Rough figures, taken from calculations and perturbed at random.

Estimated unrelaxed work of separation for a film of crystalline Pd3Zr on HfSiO4, with 4.5 O/nm² at the interface (remark: a learned potential made the glass) (approximate r2SCAN): about 2.52 J/m².
For a film of Co3Ta on ZrO2 (remark: a learned potential made the glass), the unrelaxed work of separation expected from approximate r2SCAN is about 2.52 J/m².
In the case of crystalline W3YC4 on amorphous Al2O3 with 4.5 O/nm² between them (remark: a learned potential made the glass), the unrelaxed work of separation from approximate r2SCAN is 2.45 J/m².
Note on a Rh(110) contact to 1L GaTe (remark: the sheet didn't stay whole): unrelaxed work of separation with approximate r2SCAN+rVV10 is 2.57 J/m².
Estimated unrelaxed work of separation for a Pb(110) contact to 1L WS2 (approximate r2SCAN+rVV10): 0.64 J/m².
Here the unrelaxed work of separation for an Ag(111) contact to 1L WSSe (Se side down) is given by approximate r2SCAN+rVV10 as 0.9 J/m².
Evaluating the unrelaxed work of separation for crystalline NbTiN2 on amorphous ZrO2 (remark: a learned potential made the glass) with approximate r2SCAN gives about 2.6 J/m².
Within the approximate r2SCAN approximation, the unrelaxed work of separation for a film of crystalline Cr on ZrO2, with 4.5 O/nm² at the interface (remark: a learned potential made the glass) takes the value 3.2 J/m².
The approximate r2SCAN+rVV10 value of the unrelaxed work of separation for a Re(0001) contact to 1L GeSe (remark: the sheet didn't stay whole) is about 2.96 J/m².
Approximate r2SCAN | a film of crystalline Nb3HfN4 on Al2O3, with 4.5 O/nm² at the interface (remark: a learned potential made the glass) | unrelaxed work of separation | about 4.4 J/m²
Our approximate r2SCAN estimate of the unrelaxed work of separation for crystalline Ta3Lu on amorphous HfO2 with 4.5 O/nm² between them (remark: a learned potential made the glass) is about 3.73 J/m².
Going by approximate r2SCAN+rVV10, the unrelaxed work of separation for an In(001) contact to 1L GaTe should be 0.21 J/m².
We report the approximate r2SCAN unrelaxed work of separation for a film of Zr3Mo on Al2O3 (remark: a learned potential made the glass) as 3.2 J/m².
Result for a film of Ni3Si on HfO2 (remark: a learned potential made the glass), approximate r2SCAN level, unrelaxed work of separation: 1.64 J/m².
